Output of a DFT surrogate for known or invented materials.

Formula & Space group & Method & Remark & Amorphous limit of the lattice thermal conductivity [W/(m·K)] \\
\hline
Mg4BiPTe2 & P2/m & ML-r²SCAN+rVV10 & probably metallic, and in good metals electrons carry most of the heat & 0.562 \\
orthorhombic Y$_3$Zr & Pnma & ML-DFT-r2SCAN & probably metallic, and in good metals electrons carry most of the heat & 0.502 \\
rhombohedral Rb$_7$InBr$_4$F$_4$ & R3m & ML-DFT-r2SCAN & - & 0.334 \\
rhombohedral Mn$_2$CrSn$_3$(PO$_4$)$_6$ & R3 & ML-r²SCAN+U & - & 1.39 \\
monoclinic Cr$_3$Pt$_2$Al$_4$ & C2/m & ML-DFT-r2SCAN & probably metallic, and in good metals electrons carry most of the heat & 1.06 \\
monoclinic Ti$_3$Pt$_7$ & C2/m & ML-DFT-r2SCAN & probably metallic, and in good metals electrons carry most of the heat & 0.88 \\
tetragonal Sr$_2$AlPd$_3$Sb$_4$ & P$\bar{4}$m2 & ML-DFT-r2SCAN & probably metallic, and in good metals electrons carry most of the heat & 0.493 \\
monoclinic CaPd$_4$B & C2/m & ML-DFT-r2SCAN & probably metallic, and in good metals electrons carry most of the heat & 0.793 \\
tetragonal Sc$_5$MgOs$_4$ & P4/m & ML-DFT-r2SCAN & probably metallic, and in good metals electrons carry most of the heat & 0.799 \\
triclinic BaAs$_3$ & P$\bar{1}$ & ML-DFT-r2SCAN & - & 0.454 \\
Mg3Sc3CuPdPt & Pm & ML-DFT-r2SCAN & probably metallic, and in good metals electrons carry most of the heat & 0.676 \\
YDyRh4Ge4 & P4/mmm & ML-DFT-r2SCAN & probably metallic, and in good metals electrons carry most of the heat & 0.89 \\
hexagonal Au$_4$Zn$_3$Ga$_5$ & P$\bar{6}$m2 & ML-DFT-r2SCAN & probably metallic, and in good metals electrons carry most of the heat & 0.512 \\
Zn2Ir5GeB2 & P4/mbm & ML-DFT-r2SCAN & probably metallic, and in good metals electrons carry most of the heat & 1.05 \\
trigonal TiOS & P3m1 & ML-r²SCAN+rVV10 & - & 1.13 \\
La2Ni2Au & Immm & ML-DFT-r2SCAN & probably metallic, and in good metals electrons carry most of the heat & 0.425 \\
tetragonal K$_2$CdCa & P$\bar{4}$m2 & ML-DFT-r2SCAN & probably metallic, and in good metals electrons carry most of the heat & 0.262 \\
CeCuSn & P63/mmc & ML-DFT-r2SCAN & probably metallic, and in good metals electrons carry most of the heat & 0.600 \\
monoclinic LaYScCuO$_5$ & Cc & ML-DFT-r2SCAN & - & 1.15 \\
rhombohedral RbNa$_3$Mg$_4$Zn$_{12}$P$_{12}$ & R$\bar{3}$m & ML-DFT-r2SCAN & - & 0.89 \\
V6WZn & Pm-3 & ML-DFT-r2SCAN & probably metallic, and in good metals electrons carry most of the heat & 1.13 \\
triclinic BaGeB$_2$O$_6$ & P1 & ML-DFT-r2SCAN & - & 1.24 \\
tetragonal N$_4$O$_5$ & I4/m & ML-DFT-r2SCAN & - & 0.769 \\
orthorhombic Y$_3$Cr$_2$CuTe$_2$Pd$_{14}$ & Cmmm & ML-DFT-r2SCAN & probably metallic, and in good metals electrons carry most of the heat & 0.706 \\
Ba3Ag4In2 & C2/m & ML-DFT-r2SCAN & probably metallic, and in good metals electrons carry most of the heat & 0.306 \\
trigonal Mg$_6$Co$_2$Re$_2$NiGe$_4$ & P$\bar{3}$m1 & ML-DFT-r2SCAN & probably metallic, and in good metals electrons carry most of the heat & 1.03 \\
monoclinic AuInZrSe$_3$ & P2$_1$/m & ML-r²SCAN+rVV10 & - & 0.381 \\
monoclinic Ir$_5$In$_2$B$_4$ & Cm & ML-DFT-r2SCAN & probably metallic, and in good metals electrons carry most of the heat & 0.87 \\
trigonal AuTa$_2$Te$_4$ & P3m1 & ML-r²SCAN+rVV10 & probably metallic, and in good metals electrons carry most of the heat & 0.400 \\
cubic Sc$_6$Ag$_2$CO & Fm$\bar{3}$m & ML-DFT-r2SCAN & probably metallic, and in good metals electrons carry most of the heat & 1.06 \\
Ba2CoFeGe4 & Amm2 & ML-DFT-r2SCAN & probably metallic, and in good metals electrons carry most of the heat & 0.596 \\
Co2OF3 & Imma & ML-r²SCAN+U & - & 1.36 \\